A fitted model's guesses for known or invented materials (not first-principles results).

formula & symmetry & system & method & IP [eV] \\
\hline
YMg$_{2}$Bi$_{2}$ & P2$_{1}$, monoclinic & (001) slab, from the bulk band edges & ML-HSE06 & 3.88 \\